Estimated by a model fitted to DFT

Compound	Theory	Remark	Work of separation W<sub>sep</sub> [J m⁻²]
orthorhombic In<sub>4</sub>Se<sub>3</sub>(010) with a cubic TiN(100) overlayer	ML-estimated r2SCAN+rVV10	this method failed a lab check: work of separation	0.5